{"formula": "Fe2ZrO5", "sg": "Cmcm", "xc": "ML-HSE", "ε∞": 4.56}
{"formula": "CaLaGa3O7", "sg": "Cmm2", "xc": "ML-r2SCAN+U and HSE06", "ε∞": 3.29}
{"formula": "Ca4Bi2Al8Te13", "sg": "I-4", "xc": "ML-r²SCAN", "ε∞": 6.94}
{"formula": "KGd2NaS4", "sg": "Cmcm", "xc": "ML-r2SCAN and PBEsol", "ε∞": 5.27}
{"formula": "AgAlSnSe4", "sg": "I-4", "xc": "ML-r2SCANh", "ε∞": 6.48}
{"formula": "Cu2PS3", "sg": "Cc", "xc": "ML-r2SCANh", "ε∞": 7.67}
{"formula": "CaAl4As4S", "sg": "Cm", "xc": "ML-r²SCAN", "clamped-ion permittivity ε∞ computed with the r2SCAN functional": 7.41}
{"formula": "NiMn2F6", "sg": "R3", "xc": "ML-HSE", "ε∞": 2.29}
{"formula": "YTi6CoN6O6", "sg": "P6_3cm", "xc": "ML-r²SCAN", "clamped-ion permittivity ε∞ computed with the r2SCAN functional": 9.6}
{"formula": "Sr8Bi3AsSe2", "sg": "P1", "xc": "ML-r²SCAN", "clamped-ion permittivity ε∞ computed with the r2SCAN functional": 7.98}
{"formula": "Be10Si3C2N8", "sg": "C2/c", "xc": "ML-r²SCAN", "ε∞": 4.80}
{"formula": "C2SeSO2", "sg": "Ibca", "xc": "ML-r2SCAN and r2SCAN+rVV10", "ε∞": 3.49}
{"formula": "CsKTiO3", "sg": "Cmcm", "xc": "ML-HSE", "ε∞": 3.09}
{"formula": "Ni2TiO4", "sg": "Pbam", "xc": "ML-HSE", "ε∞": 5.21}
{"formula": "Ge2AlVO6", "sg": "P2_1/c", "xc": "ML-HSE", "ε∞": 4.36}
{"formula": "AgScS2", "sg": "C2/c", "xc": "ML-HSE06, on the structure from r2SCAN+rVV10", "ε∞ (HSE06)": 7.43}
{"formula": "RaLaScZrO6", "sg": "C2/m", "xc": "ML-r²SCAN", "ε∞": 4.60}
{"formula": "RbTiSeS2", "sg": "P-1", "xc": "ML-HSE", "ε∞": 5.65}
{"formula": "SeO3", "sg": "P21/m", "xc": "ML-HSE06, on the structure from r2SCAN+rVV10", "ε∞ (HSE06)": 3.05}
{"formula": "La2Y3AlN6", "sg": "P1", "xc": "ML-GGA-PBEsol", "ε∞": 8.5}
{"formula": "SrBi2Sc2O7", "sg": "R32", "xc": "ML-HSE", "ε∞": 3.73}
{"formula": "Ba3BAs3O12", "sg": "Ibca", "xc": "ML-PBE0", "ε∞": 2.75}
{"formula": "Co3Pb3W2Br3O15", "sg": "C2/m", "xc": "ML-HSE", "ε∞": 5.68}
{"formula": "Cd2H3I", "sg": "P-3m1", "xc": "ML-r²SCAN", "ε∞": 5.28}
{"formula": "La4Lu3Ga3Si2O17", "sg": "P2_1", "xc": "ML-HSE", "ε∞": 4.08}
{"formula": "Na2NpSe3", "sg": "Pm", "xc": "ML-r2SCAN and r2SCAN+rVV10", "ε∞": 5.91}
{"formula": "Tl3NbS4", "sg": "R-3", "xc": "ML-r²SCAN", "clamped-ion permittivity ε∞ computed with the r2SCAN functional": 6.74}
{"formula": "VOCl", "sg": "I4/m", "xc": "ML-HSE", "ε∞": 4.03}
{"formula": "MnSb2S4", "sg": "C2/m", "xc": "ML-r2SCAN+rVV10 and PBEsol+U", "ε∞": 10.2}
{"formula": "Li8Mg4SiGeSe4", "sg": "R-3m", "xc": "ML-r²SCAN", "ε∞": 6.62}
{"formula": "Mg3Zn2Se5", "sg": "I-4m2", "xc": "ML-r2SCAN and r2SCAN+rVV10", "ε∞": 4.98}
{"formula": "BaInGaO4", "sg": "I-4", "xc": "ML-HSE", "ε∞": 3.19}